ML-HSE06 + SOC predicts that the junction between GaSb0.75As0.25 and Zn0.8125Mg0.1875S0.375Se0.625 on a (001) InP substrate (remark: this method failed a lab check) has a conduction band offset ΔE_c (positive if lower in GaAs0.25Sb0.75) of -0.02 eV.
ML-HSE06 + SOC predicts that the junction between AlSb0.1875P0.8125 and Mg0.375Zn0.625Se on a (001) GaAs substrate (remark: this method failed a lab check) has a conduction band offset ΔE_c (positive if lower in AlP0.8125Sb0.1875) of 0.22 eV.
ML-HSE06 + SOC gives the junction between Sn0.0625Ge0.9375 and In0.625Ga0.375As0.25P0.75 on a (001) AlAs0.375Sb0.625 substrate (remark: this method failed a lab check) a conduction band offset ΔE_c (positive if lower in Ge0.9375Sn0.0625) of 0.29 eV.
ML-HSE06 + SOC gives the junction between GaAs and In0.25Ga0.75As0.3125P0.6875 on a (001) GaSb substrate (remark: this method failed a lab check) a conduction band offset ΔE_c (positive if lower in GaAs) of 0.22 eV.
ML-HSE06 + SOC gives the junction between CdTe0.875S0.125 and Mg0.25Cd0.75Te on a (001) CdTe substrate (remark: this method failed a lab check) a conduction band offset ΔE_c (positive if lower in CdS0.125Te0.875) of 0.39 eV.
ML-HSE06 + SOC gives the junction between AlN and AlSb0.625P0.375 on a (001) Zn0.875Cd0.125Se substrate (remark: this method failed a lab check) a conduction band offset ΔE_c (positive if lower in AlN) of -0.74 eV.
ML-HSE06 + SOC gives the junction between In0.25Al0.4375Ga0.3125Sb and Al0.9375In0.0625Sb on a (110) In0.75Al0.25As substrate (remark: this method failed a lab check) a conduction band offset ΔE_c (positive if lower in In0.25Al0.4375Ga0.3125Sb) of 0.02 eV.
ML-HSE06 + SOC gives the junction between AlP0.4375As0.5625 and AlP on a (001) GaAs substrate (remark: this method failed a lab check) a conduction band offset ΔE_c (positive if lower in AlAs0.5625P0.4375) of -0.23 eV.
ML-HSE06 + SOC gives the junction between Ge and Cd0.1875Zn0.8125Se on a (110) Ge substrate (remark: this method failed a lab check) a conduction band offset ΔE_c (positive if lower in Ge) of -0.07 eV.
ML-HSE06 + SOC predicts that In0.8125Ga0.1875As0.6875P0.3125/In0.3125Ga0.6875As0.5625Sb0.4375 on GaAs0.3125Sb0.6875(110) (remark: this method failed a lab check) has a conduction band offset ΔE_c (positive if lower in In0.8125Ga0.1875As0.6875P0.3125) of 0.27 eV.
ML-HSE06 + SOC predicts that the junction between Zn0.9375Cd0.0625S0.6875Te0.3125 and Ga0.5Al0.5P on a (001) AlP substrate (remark: this method failed a lab check) has a conduction band offset ΔE_c (positive if lower in Zn0.9375Cd0.0625S0.6875Te0.3125) of -0.07 eV.
ML-HSE06 + SOC gives the junction between Cd0.3125Hg0.6875Te and Mg0.4375Hg0.5625Te on a (001) Hg0.0625Cd0.9375Te substrate (remark: this method failed a lab check) a conduction band offset ΔE_c (positive if lower in Hg0.6875Cd0.3125Te) of 0.54 eV.
ML-HSE06 + SOC gives the junction between Ga0.8125Al0.1875As and GaSb0.5P0.5 on a (110) GaAs substrate (remark: this method failed a lab check) a conduction band offset ΔE_c (positive if lower in Al0.1875Ga0.8125As) of 0.05 eV.
ML-HSE06 + SOC predicts that Zn0.6875Mg0.3125S0.4375Se0.5625/In0.1875Al0.375Ga0.4375As0.75Sb0.25 on Ge(110) (remark: this method failed a lab check) has a conduction band offset ΔE_c (positive if lower in Zn0.6875Mg0.3125S0.4375Se0.5625) of 0.01 eV.
ML-HSE06 + SOC predicts that the junction between Zn0.875Cd0.125O and Al0.9375In0.0625N on a (0001) GaN substrate (remark: this method failed a lab check) has a conduction band offset ΔE_c (positive if lower in Cd0.125Zn0.875O) of 1.65 eV.
ML-HSE06 + SOC gives the junction between Ga0.5625Al0.4375As and AlP0.25As0.75 on a (001) GaAs substrate (remark: this method failed a lab check) a conduction band offset ΔE_c (positive if lower in Al0.4375Ga0.5625As) of -0.39 eV.